# Neural-network predictions for known or invented materials

compound	theory	remark	E$_{c}$ − E$_{F}$ at the interface [eV]
Zn$_{3}$P$_{2}$(001) [P4$_{2}$/nmc] with a TiSe$_{2}$(0001) [P$\bar{3}$m1] overlayer	ML-r²SCAN+rVV10 with HSE06 band edges	this method failed a lab check	1.14
BaGeF$_{6}$(10$\bar{1}$0) [R$\bar{3}$m] with a TiAl$_{3}$(001) [I4/mmm] overlayer	ML-r²SCAN+rVV10 with HSE06 band edges	this method failed a lab check	1.34